Rough figures, taken from calculations and perturbed at random

approximate HSE06 gives N on the O sublattice next to one F atom in an interstitial position in bixbyite In2O3 (remark: N_O–F_i can rearrange into a lower defect) a transition level above valence band (-1/-2) of 2.37 eV.

approximate HSE06 gives the nearest-neighbour configuration of Hf on the Y sublattice and one Si atom in place of a host Y atom in bixbyite Y2O3 a E(+2/0) − E_VBM of 4.34 eV.

approximate HSE06 gives Si on As's site next to a vacancy of B in zinc-blende BAs (remark: at or just beyond a band edge in HSE06) a transition level above valence band (+1/0) of 0.31 eV.

approximate HSE06 gives F on O's site next to Mg on Hf's site in o-HfO2 (Pca21) (remark: the host may rearrange around F_O–Mg_Hf(+2); a lower state of F_O–Mg_Hf(+2) may be missing; the host may rearrange around F_O–Mg_Hf(+1)) a E(+2/+1) − E_VBM of 0.12 eV.

approximate HSE06 gives a nearest-neighbor pair of a vacancy on the O site and Sr at a Hf site in HfZrO4 (Pc) (an ordered alloy) a (-1/-2) level measured from the valence band maximum of 5.09 eV.

approximate HSE06 gives C in place of one O atom paired with a vacancy on the O site in α-quartz SiO2 (remark: the host may rearrange around C_O–v_O(+4); C_O–v_O(+4) may not be converged; C_O–v_O(+2) has rearranged away from the named sites; the host may rearrange around C_O–v_O(+2); a lower state of C_O–v_O(+2) may be missing; C_O–v_O(+2) may not be converged) a position of the +4/+2 level above the VBM of 0.34 eV.

approximate HSE06 gives the Sn_In-V_Ga pair in In0.5Ga0.5As, with In and Ga in alternate (001) planes (the real alloy is mostly random) (remark: Sn_In–v_Ga can rearrange into a lower defect) a E(-1/-2) − E_VBM of 0.56 eV.

approximate HSE06 predicts that As at a N site paired with a Ca_Ga substitution in wurtzite GaN (remark: As_N–Ca_Ga can rearrange into a lower defect) has a thermodynamic charge transition level (+3/+2) from the valence band of 0.4 eV.